Machine-learning estimates, not calculations

Compound; Symmetry; Case; Functional; Remark; Result
monoclinic ZrO2; -; substitutional C on the O site adjacent to one Li atom in place of a host Zr atom; surrogate HSE06; shallow levels aren't counted; -2/-3 level, VBM-referenced 3.98 eV
3C-SiC; F-43m; Se on Si's site next to Ta on C's site; surrogate HSE06; shallow levels aren't counted; transition level above valence band (+3/+2) 0.96 eV
monoclinic HfO2; -; Ag at a site normally held by Hf and one Al atom in place of a host Hf atom on neighbouring sites; surrogate HSE06; shallow levels aren't counted; transition level above valence band (-3/-4) 2.46 eV
cubic Sc2O3; Ia-3; complex of Be occupying one Sc site and substitutional C on the O site at nearest-neighbour separation; ML-HSE06; shallow levels aren't counted; +5/+3 level, VBM-referenced 2.24 eV
hexagonal GaN; -; Sn on Ga's site next to interstitial N; estimated HSE06; shallow levels aren't counted; +2/+1 level relative to the VBM 1.15 eV
beta-Si3N4; P63/m; V_Si defect immediately neighbouring Ag substituting for Si; estimated HSE06; shallow levels aren't counted; transition level for -5/-6 relative to the VBM 3.8 eV
Hf0.5Zr0.5O2 in hafnia's polar orthorhombic form, with Hf and Zr in alternate (001) planes; -; Ga at a site normally held by Hf directly beside Re at a site normally held by Zr; ML-predicted HSE06; shallow levels aren't counted; transition level above valence band (-3/-4) 5.24 eV
anatase TiO2; -; Al substituting for Ti paired with interstitial C at nearest-neighbour distance; ML-estimated HSE06; shallow levels aren't counted; ε(0/-1) referenced to the valence band edge 3.65 eV
quartz (SiO2); P3221; single Te atom replacing O as a nearest neighbour of substitutional Al on the Si site; estimated HSE06; shallow levels aren't counted; location of ε(+3/+1) above the valence band edge 1.04 eV
wurtzite AlN; -; nearest-neighbour configuration of the Ge-on-Al substitution and C at an interstitial site; surrogate HSE06; shallow levels aren't counted; (+1/0) level measured from the valence band maximum 2.89 eV
β-Ga2O3; -; nearest-neighbor pair of Na substituting for Ga and N at an O site; ML-estimated HSE06; shallow levels aren't counted; +1/0 thermodynamic level (from VBM) 2.16 eV
bulk 2H-WSe2; -; complex of Ge in place of one W atom and Ge on the W site; ML-HSE06; shallow levels aren't counted; transition level above valence band (-2/-3) 1.33 eV
bixbyite Y2O3; -; Li_Y-Zn_Y complex; ML-HSE06; shallow levels aren't counted; energy of the 0/-1 transition above the valence band top 1.29 eV
θ-Al2O3; -; Hf on Al's site next to interstitial Na; surrogate HSE06; shallow levels aren't counted; energy of the +2/0 transition above the valence band top 4.96 eV
hafnon, HfSiO4; -; Zr in place of one Si atom beside a Lu atom occupying a Hf site; ML-HSE06; shallow levels aren't counted; -1/-2 level relative to the VBM 6.94 eV
C; Fd-3m; complex of one Sr atom in place of a host C atom and an extra H atom between lattice sites at nearest-neighbour separation; estimated HSE06; shallow levels aren't counted; (+2/+1) level measured from the valence band maximum 0.27 eV
wurtzite ZnO; P63mc; one Hf atom in place of a host Zn atom immediately neighbouring Ti on the Zn sublattice; surrogate HSE06; shallow levels aren't counted; thermodynamic +4/+3 level above the valence band 1.47 eV
silicon; -; single K interstitial with one C atom in place of a host Si atom as its nearest neighbour; ML-HSE06; shallow levels aren't counted; +1/-1 charge-state transition energy above the VBM 1.1 eV